ML-BEEF-vdW, on RPBE's structures gives a (101) slab of monoclinic BaCr<sub>5</sub>Se<sub>8</sub> (C2/m) an adsorption energy of CO by BEEF-vdW of -0.8 eV.
ML-r2SCAN+rVV10 with HSE06 band edges predicts that a film of NbGa<sub>3</sub>(101) (I4/mmm) on IrP<sub>3</sub>(100) (Im-3) (remark: this method failed a lab check) has an electron barrier of 1.1 eV.
ML-r2SCAN+rVV10 with HSE06 band edges gives CuPd(110) on KBr(001) (rock salt structure) an electron barrier of 2.4 eV.
ML-r2SCAN with hybrid band edges gives amorphous Al0.7Si0.3O1.2N0.3 on 4H-SiC (remark: a learned potential made the glass; this method failed a lab check) an electron barrier of 1.2 eV.
ML-r2SCAN meta-GGA gives a (11-1) slab of monoclinic MgNb<sub>2</sub>O<sub>6</sub> (C2/c) (from the bulk band edges) an ionization potential of 8.3 eV.
ML-r2SCAN meta-GGA predicts that rhombohedral Na<sub>2</sub>Mg<sub>4</sub>Pt<sub>21</sub>W<sub>3</sub> (R3) has a plasma frequency of 2.5 eV.
ML-HSE06 + spin-orbit coupling gives the Zn<sub>x</sub>Cd<sub>1−x</sub>Se (x = 0.3125)/Al<sub>x</sub>Ga<sub>1−x</sub>Sb (x = 0.375) interface, strained to In<sub>0.875</sub>Al<sub>0.125</sub>As (001) (remark: this method failed a lab check) an electron barrier from the first layer into the second of 1.0 eV.
ML-r2SCAN+rVV10 with HSE06 band edges predicts that Fm-3m Cu(111) on P63/mmc LiNbO2(0001) (remark: this method failed a lab check) has an electron barrier of 2.3 eV.
ML-r2SCAN+rVV10 gives cubic Tl<sub>3</sub>ZnO (Pm-3m) a shear modulus of 15 GPa.
ML-r2SCAN with HSE06 band edges predicts that 3C-SiC(110) covered by Ni<sub>2</sub>In<sub>3</sub> (remark: this method failed a lab check) has an electron barrier of 0.7 eV.
ML-r2SCAN meta-GGA gives Co<sub>0.72</sub>W<sub>0.17</sub>Zr<sub>0.11</sub> glass (remark: a learned potential made the glass; the modulus is about 15% above a fully relaxed glass's) a Young's modulus of 158 GPa.
ML-r2SCAN+rVV10 predicts that Sc<sub>2</sub>O<sub>2</sub>S(0001) (P6<sub>3</sub>/mmc) with a GdVO<sub>4</sub>(100) (I4<sub>1</sub>/amd) overlayer (remark: this method failed a lab check) has a work of separation of 1.0 J/m².
ML-HSE06 + spin-orbit coupling predicts that the CdSe/Zn<sub>0.1875</sub>Cd<sub>0.625</sub>Mg<sub>0.1875</sub>Se interface, strained to Ge (110) (remark: this method failed a lab check) has an electron barrier from the first layer into the second of 0.3 eV.
ML-r2SCAN+rVV10 predicts that amorphous Ba<sub>0.55</sub>Ti<sub>0.45</sub>O<sub>x</sub> (remark: a learned potential made the glass) has a density of 4.7 g/cm³.
ML-r2SCAN+U gives a (10-1) slab of monoclinic SrBi<sub>2</sub>O<sub>4</sub> (C2/c) an ionization potential of 5.1 eV.
ML-HSE06 + spin-orbit coupling predicts that the GaAs<sub>1−x</sub>P<sub>x</sub> (x = 0.125)/GaAs interface, strained to InP (001) (remark: this method failed a lab check) has a hole barrier from the first layer into the second of 0.0 eV.
ML-r2SCAN meta-GGA predicts that monoclinic Ca<sub>2</sub>ZnF<sub>6</sub> (P2<sub>1</sub>/c) has an estimated band gap of 6.3 eV.
ML-r2SCAN+rVV10 gives Ga(010)/single-layer SnS a unrelaxed work of separation of 1.0 J/m².
ML-r2SCAN meta-GGA gives InAlP<sub>2</sub>(001) covered by Yb an interface energy of -2.3 J/m².
ML-r2SCAN+rVV10 predicts that amorphous titanium silicon hafnium oxide (Si/(Ti+Si+Hf) = 0.13, Hf/(Ti+Si+Hf) = 0.09) (remark: a learned potential made the glass) has a density of 4.2 g/cm³.
ML-r2SCAN meta-GGA predicts that orthorhombic KW<sub>2</sub>O<sub>6</sub> (Cmmm) has a bulk modulus of 144 GPa.
ML-DD-RSH-CAM with spin-orbit coupling predicts that Ba2SiAs4 (I-42d) has an estimated band gap of 1.3 eV.
ML-r2SCAN+rVV10 gives rhombohedral WF<sub>6</sub> (R-3) a bulk modulus of 15 GPa.
ML-r2SCAN meta-GGA predicts that monoclinic Bi<sub>3</sub>GaSn<sub>2</sub>Se<sub>8</sub> (C2/m) has an electronic permittivity by r2SCAN of 15.